# Learned estimates of DFT results (not first-principles results)

## crystalline Cd on top of a-HfO2
ML-r2SCAN results
remark: a learned potential made the glass
work of separation with slabs frozen at the interface geometry: 0.4 J m-2